# Estimates from a network trained on simulations for materials that may not exist (not simulated directly)

Calculations on In22.2Ge10.4Ti4.4O63 glass with ML-r²SCAN+rVV10 (remark: a learned potential made the glass) yield an E_form of -1.97 eV/atom.

Calculations on Zr–Sc–Y–Al–O–N glass (23.4 at.% Zr, 8.2 at.% Sc, 4.9 at.% Y, 4.5 at.% Al, 30 at.% O and 28.9 at.% N) with ML-r²SCAN+rVV10 (remark: a learned potential made the glass) yield an E_form of -2.65 eV/atom.

With ML-r²SCAN+rVV10, we obtain for amorphous W81Hf19 oxide (remark: a learned potential made the glass) an E_form of -2.47 eV/atom.

Calculations on Ta25.4Ca5.6O69 glass with ML-r²SCAN+rVV10 (remark: a learned potential made the glass) yield an E_form of -3.11 eV/atom.

With ML-r2SCAN, we obtain for CuPdZrB glass (atomic ratio Cu:Pd:Zr:B = 61:13:5:21) (remark: a learned potential made the glass) an E_form of -0.01 eV/atom.

With ML-r2SCAN, we obtain for amorphous Ni19Zr21Ti29P31 (remark: a learned potential made the glass) an E_form of -0.89 eV/atom.

Calculations on SiBC:H glass (34 at.% Si, 28 at.% B, 28 at.% C and 10 at.% H, density 2.848 g/cm³) with ML-r²SCAN+rVV10 (remark: a learned potential made the glass) yield an E_form of 0.19 eV/atom.

With ML-r²SCAN+rVV10, we obtain for GeTeS glass (atomic ratio Ge:Te:S = 23:41:36) (remark: a learned potential made the glass) an E_form of -0.10 eV/atom.

With ML-r²SCAN+rVV10, we obtain for Zr27.6P3.4Mg2.7O66.3 glass (remark: a learned potential made the glass) an E_form of -3.50 eV/atom.

Calculations on amorphous Co68P17Y15 with ML-r2SCAN (remark: a learned potential made the glass) yield an E_form of -0.27 eV/atom.

With ML-r²SCAN+rVV10, we obtain for Si25Al6.8Sr3.9O64.2 glass (remark: a learned potential made the glass) an E_form of -3.07 eV/atom.

With ML-r²SCAN+rVV10, we obtain for Ba0.39Zr0.34Ge0.27Ox glass (remark: a learned potential made the glass) an E_form of -3.01 eV/atom.

Calculations on amorphous Ga24In7Te69 with ML-r²SCAN+rVV10 (remark: a learned potential made the glass) yield an E_form of -0.20 eV/atom.

Calculations on HfPTe glass (atomic ratio Hf:P:Te = 8:22:70) with ML-r²SCAN+rVV10 (remark: a learned potential made the glass) yield an E_form of 0.02 eV/atom.

With ML-r²SCAN+rVV10, we obtain for amorphous As40Ge23Te37 (remark: a learned potential made the glass) an E_form of 0.09 eV/atom.

With ML-r²SCAN+rVV10, we obtain for amorphous Si66Al20B14 oxide (remark: a learned potential made the glass) an E_form of -2.93 eV/atom.

Calculations on InAsTe glass (atomic ratio In:As:Te = 21:8:71) with ML-r²SCAN+rVV10 (remark: a learned potential made the glass) yield an E_form of -0.11 eV/atom.

With ML-r2SCAN, we obtain for amorphous W41Cu47Al12 (remark: a learned potential made the glass) an E_form of 0.27 eV/atom.

With ML-r²SCAN+rVV10, we obtain for Ti28.6Ba7.1O64.3 glass (remark: a learned potential made the glass) an E_form of -3.38 eV/atom.

With ML-r²SCAN+rVV10, we obtain for MoSi glass (atomic ratio Mo:Si = 31:69, density 2.253 g/cm³) (remark: a learned potential made the glass) an E_form of 0.12 eV/atom.

With ML-r2SCAN, we obtain for FeIrMo glass (atomic ratio Fe:Ir:Mo = 82:11:7) (remark: a learned potential made the glass) an E_form of 0.15 eV/atom.

Calculations on BSeS glass (atomic ratio B:Se:S = 10:21:69) with ML-r²SCAN+rVV10 (remark: a learned potential made the glass) yield an E_form of -0.06 eV/atom.

Calculations on Bi24.2Nb7.2Ta2.5La2.2O63.9 glass with ML-r²SCAN+rVV10 (remark: a learned potential made the glass) yield an E_form of -2.01 eV/atom.

Calculations on GaTeSe glass (atomic ratio Ga:Te:Se = 11:70:19) with ML-r²SCAN+rVV10 (remark: a learned potential made the glass) yield an E_form of -0.05 eV/atom.

Calculations on Ta–Al–Zr–O–N glass (15.5 at.% Ta, 13.2 at.% Al, 9.1 at.% Zr, 33 at.% O and 29.2 at.% N) with ML-r²SCAN+rVV10 (remark: a learned potential made the glass) yield an E_form of -2.34 eV/atom.

Calculations on Y20.6Ti7.4Zr4.4Hf4.4O63.2 glass with ML-r²SCAN+rVV10 (remark: a learned potential made the glass) yield an E_form of -3.75 eV/atom.

With ML-r²SCAN+rVV10, we obtain for In30.9Mg8.5Zn3O57.7 glass (remark: a learned potential made the glass) an E_form of -1.94 eV/atom.

With ML-r²SCAN+rVV10, we obtain for amorphous Ta11As7Te82 (remark: a learned potential made the glass) an E_form of 0.00 eV/atom.

With ML-r²SCAN+rVV10, we obtain for Si22.08Ta8.96Y0.96O68 glass (remark: a learned potential made the glass) an E_form of -2.99 eV/atom.

With ML-r²SCAN+rVV10, we obtain for SbSe glass (atomic ratio Sb:Se = 64:36) (remark: a learned potential made the glass) an E_form of -0.04 eV/atom.

With ML-r²SCAN+rVV10, we obtain for Sn23.3In8.5Ga3.5O64.7 glass (remark: a learned potential made the glass) an E_form of -1.78 eV/atom.

Calculations on amorphous Ge32As26W25S17 with ML-r²SCAN+rVV10 (remark: a learned potential made the glass) yield an E_form of -0.02 eV/atom.